compound & symmetry & functional & result \\
\hline
intermetallic Sc$_2$PtGa$_2$ (310) surface & P4/mbm, #127 & ML-DFT (r2SCAN) & surface energy 1.6 J/m^2 \\
intermetallic Ba$_2$Sr$_4$Ca$_3$ & C2/m, #12 & ML-DFT (r2SCAN) & unscreened plasma frequency 1.7 eV \\